{"formula": "a-Al2O3 with a largely disordered NiHf metal gate", "xc": "ML-DFT (r2SCAN)", "remark": "a learned potential made the glass", "W_sep (unrelaxed) [J m-2]": 4.02}
{"formula": "GaAs0.0625Sb0.9375/In0.375Al0.625As on InP(001)", "xc": "ML-HSE06 + spin-orbit coupling", "remark": "this method failed a lab check", "CBM of In0.375Al0.625As relative to GaAs0.0625Sb0.9375 [eV]": -0.17}
{"formula": "Hf5As4", "sg": "I4/m", "xc": "ML-DFT (r2SCAN)", "bulk modulus [GPa]": 106}
{"formula": "(001) FeGeY surface", "sg": "#47", "xc": "ML-DFT (r2SCAN)", "surface energy σ [J m-2]": 1.14}
{"formula": "(111) O4Os2Si surface", "sg": "#70", "xc": "ML-DFT (r2SCAN)", "E_vac − E_VBM [eV]": 4.79}
{"formula": "O11P2W2", "sg": "#58", "xc": "ML-hybrid DFT (HSE06)", "remark": "without LO-TO splitting", "highest optical phonon frequency at Γ [cm⁻¹]": 1298}
{"formula": "Pnma SrHfO3(001) on F-43m GaN(110)", "xc": "ML-r²SCAN+rVV10 with HSE06 band edges", "VBM of SrHfO3 relative to GaN [eV]": -1.80}
{"formula": "(010) PtSiY surface", "sg": "#44", "xc": "ML-DFT (r2SCAN)", "surface energy σ [J m-2]": 1.76}
{"formula": "a-SiO2 with a RuC metal gate", "xc": "ML-DFT (r2SCAN)", "remark": "a learned potential made the glass; this method failed a lab check", "effective work function [eV]": 4.29}
{"formula": "La2O32Sr29", "sg": "#5", "xc": "ML-r²SCAN, quasi-harmonic to first order", "mean linear thermal expansion coefficient at 300 K from r2SCAN [10⁻⁶/K]": 12.1}
{"formula": "(100) Nb6TaW3 surface", "sg": "#11", "xc": "ML-DFT (r2SCAN)", "work function Φ [eV]": 3.76}
{"formula": "Ru2Sc", "sg": "#194", "case": "Ru–Sc antisite pair, charge: 0", "xc": "ML-DFT (r2SCAN)", "ΔE for site exchange of a nearby atom pair [eV]": 2.25}